Estimates from a network trained on simulations for known or invented materials (not simulated directly):

When a lithium-for-calcium substitution in orthorhombic SrCaSi (Pnma, No. 62) is calculated with ML-r²SCAN with HSE06 band edges (remark: further charges may be stable), the (0/−1) CTL above the VBM is 0.0 eV.
We ran ML-r²SCAN on the Ni–Pd antisite pair in cubic Ni$_{2}$PdGa (Fm$\bar{3}$m, No. 225) (charge: 0) and found that its formation energy of a pair of neighbouring anti-site defects is -0.1 eV.
We ran ML-r²SCAN+rVV10 on Fd-3m TiW(100) [bcc (100)] on I4/mmm Ba4As2O(001) (remark: this method failed a lab check) and found that its interface separation energy is 1.3 J m⁻².
When monoclinic LiAlGe$_{2}$Se$_{4}$ (P2$_{1}$/c, No. 14) is calculated with ML-r²SCAN+D4, the heat of formation is -0.7 eV atom⁻¹.